Approximate values from a learned model for known or invented materials.

Crystal  Symmetry  System  Functional  Remark  Result
ZnK2H4  Pnma  -  ML-r2SCAN meta-GGA  -  compression modulus 19.4 GPa
PtYSi  Pnma  -  ML-r2SCAN meta-GGA  -  compression modulus 141 GPa
Rb2PbTe2Se2  Cccm  (011) surface plane  ML-r²SCAN+rVV10  -  E_vac − E_VBM 4.33 eV
SrAs2Se2  I4_1/amd  for T = 300 K  ML-r²SCAN+rVV10  -  isotope-pure lattice thermal conductivity (LTC) 1.20 W m⁻¹ K⁻¹
junction between ZnxMg1−xS (x = 0.4375) and In0.125Al0.5625Ga0.3125P, coherently strained to (001)-oriented GaP  -  -  ML-HSE06 with spin–orbit coupling  this method failed a lab check  valence band discontinuity ΔEv (positive if higher in the first layer) -1.41 eV
amorphous 76.5ZrO2–23.5Al2O3 (mol%)  -  -  ML-r²SCAN+rVV10  a learned potential made the glass  ΔE_form -3.51 eV per atom
GaAs  F-43m  O-for-As substitution (O_As), optimal growth conditions for forming the defect  ML-r²SCAN with HSE06 band edges  further charges may be stable  formation energy with the Fermi level at midgap 2.48 eV
CdAg2GeO4  P2_1  -  ML-HSEsol  -  E_f -0.97 eV per atom
ZnCaBaPAs  Cmc2_1  for T = 300 K  ML-r²SCAN+rVV10  -  isotope-pure lattice thermal conductivity (LTC) 2.38 W m⁻¹ K⁻¹
Zr4C3  I4_132  (310) surface plane  ML-r2SCAN meta-GGA  -  surface energy σ 2.26 J/m^2
Au(111)–NiSi(111) (MnP structure) interface  -  -  ML-r²SCAN+rVV10  this method failed a lab check  ideal work of separation 2.46 J/m^2
IrOs/SiO2 stack  -  -  ML-r2SCAN meta-GGA  a learned potential made the glass  W_sep (unrelaxed) 0.70 J/m^2
ZrSrNSF  Pmmn  -  ML-r2SCAN meta-GGA  without LO-TO splitting  highest phonon wavenumber at q = 0 (without LO–TO splitting) 738 cm-1
KCuH2Se2O6Cl  C2/m  (001) surface plane  ML-r²SCAN+U  -  E_vac − E_VBM 6.51 eV
Eu2BN2Br  R-3m  at 300 K  ML-r2SCAN meta-GGA  -  isotope-pure lattice thermal conductivity (LTC) 4.4 W m⁻¹ K⁻¹
AuFeGa  P-62m  -  ML-r2SCAN meta-GGA  -  plasma energy 3.82 eV